Estimates for ideal, clean interfaces

Crystal & Method & Remark & Work of separation [J/m²] \\
\hline
P4/nmm CaHBr(001) on P63mc ZnO(10-10) & surrogate r2SCAN+rVV10 & - & 0.35 \\
CuI(110) (F$\bar{4}$3m) with a WC(10$\bar{1}$0) (P$\bar{6}$m2) overlayer & surrogate r2SCAN+rVV10 & this method failed a lab check: work of separation & 1.16 \\
AuSn(10$\bar{1}$1) (P6$_{3}$/mmc) with a TiAl$_{3}$(101) (I4/mmm) overlayer & surrogate r2SCAN+rVV10 & - & 2.54 \\
B$_{6}$O(01$\bar{1}$2) (R$\bar{3}$m) with a WO$_{3}$(001) (P4/nmm) overlayer & surrogate r2SCAN+rVV10 & - & 2.23 \\
I41md TaP(101) on Pm-3m SrMg(110) & surrogate r2SCAN+rVV10 & - & 2.57 \\
Cmcm SrSn(010) on Pm-3m LaZn(100) & surrogate r2SCAN+rVV10 & - & 1.1 \\
AlP(100) (F$\bar{4}$3m) with a NiSi$_{2}$(110) (Fm$\bar{3}$m) overlayer & surrogate r2SCAN+rVV10 & this method failed a lab check: work of separation & 1.57 \\
TiIr$_{3}$(100) (Pm$\bar{3}$m) with an ErMg(111) (Pm$\bar{3}$m) overlayer & surrogate r2SCAN+rVV10 & - & 4.31 \\
AgCd$_{2}$GaS$_{4}$(010) (Pmn2$_{1}$) with a PdTe(10$\bar{1}$1) (P6$_{3}$/mmc) overlayer & surrogate r2SCAN+rVV10 & this method failed a lab check: work of separation & 0.79 \\
I4/mcm Zr2Si(001) on P63/mmc WS2(0001) & surrogate r2SCAN+rVV10 & this method failed a lab check: work of separation & 1.74 \\
Ti$_{3}$SiC$_{2}$(0001) (P6$_{3}$/mmc) with a PtSi(100) (Pnma) overlayer & surrogate r2SCAN+rVV10 & - & 4.49 \\
I41md TaP(001) on Pm-3m Cu3Au(110) & surrogate r2SCAN+rVV10 & - & 3.97 \\
P-3m1 MgO2H2(0001) on Fm-3m Li2O(111) & surrogate r2SCAN+rVV10 & - & 0.79 \\
Ir$_{2}$P(100) (Fm$\bar{3}$m) with a TiC(100) (Fm$\bar{3}$m) overlayer & surrogate r2SCAN+rVV10 & - & 4.15 \\
BaAl$_{2}$O$_{4}$(10$\bar{1}$0) (P6$_{3}$22) with an AlN(10$\bar{1}$0) (P6$_{3}$mc) overlayer & surrogate r2SCAN+rVV10 & - & 3.27 \\
Ru$_{7}$B$_{3}$(10$\bar{1}$0) (P6$_{3}$mc) with a Be(0001) (P6$_{3}$/mmc) overlayer & surrogate r2SCAN+rVV10 & - & 4.71 \\
NaYS$_{2}$(10$\bar{1}$1) (R$\bar{3}$m) with a W(100) (Im$\bar{3}$m) overlayer & surrogate r2SCAN+rVV10 & this method failed a lab check: work of separation & 1.55 \\
Fddd TiSi2(010) on P-421m BaSe3(100) & surrogate r2SCAN+rVV10 & this method failed a lab check: work of separation & 1.56 \\
W(110)/Ta$_{2}$O$_{5}$(111) & surrogate r2SCAN+rVV10 & this method failed a lab check: a work of adhesion's change between two substrates & 1.9 \\
Sr$_{2}$Ru$_{3}$O$_{10}$(100) (C2/m) with an IrSi(010) (Pnma) overlayer & surrogate r2SCAN+rVV10 & - & 2.88 \\
LiTl(100) (Pm$\bar{3}$m) with a TaC(100) (Fm$\bar{3}$m) overlayer & surrogate r2SCAN+rVV10 & - & 1.44 \\
Zn(0001)/YF$_{3}$(111) & surrogate r2SCAN+rVV10 & this method failed a lab check: a work of adhesion's change between two substrates & 0.35 \\
SrTiO$_{3}$(110) (Pm$\bar{3}$m) with a Co$_{2}$MnGe(110) (Fm$\bar{3}$m) overlayer & surrogate r2SCAN+rVV10 & this method failed a lab check: work of separation & 1.51 \\
TiSi(001) (Pnma) with a Li(100) (Im$\bar{3}$m) overlayer & surrogate r2SCAN+rVV10 & - & 1.79 \\